Neural-network predictions for known or invented materials (not calculations):

[ML-HSEsol] orthorhombic CO4Sn in Pnma: estimated bandgap energy = 4.3 eV
[ML-r2SCAN+rVV10 with HSE06 band edges] C2/m TaAs2(20-1) on a Cmcm Ta3N5(001) substrate (remark: this method failed a lab check): n-type barrier height = 0.7 eV
[ML-DFT (r2SCAN)] monoclinic C3Mg2 in C2/m, neutral V(C) center, C-rich limit: formation energy E_f = 2.1 eV
[ML-DFT (r2SCAN)] tetragonal CuMg6Zn in P4/mmm, (113) facet: E_vac − EF = 3.8 eV